Estimates for ideal, clean interfaces

| Formula | Functional | Work of separation [J/m²] |
|---|---|---|
| Fm-3m ZrC(100) on Pm-3m NdHg(111) | ML-estimated r²SCAN+rVV10 | 1.7 |
| hexagonal Co(0001) covered by VNi₃(101) | ML-estimated r²SCAN+rVV10 | 5 |
| Rb₂PtCl₆(111) covered by InSe(0001) [P6̄m2] | ML-estimated r²SCAN+rVV10 | 0.2 |
| CaZnF₄(101) covered by CaH₂(011) | ML-estimated r²SCAN+rVV10 | 1.5 |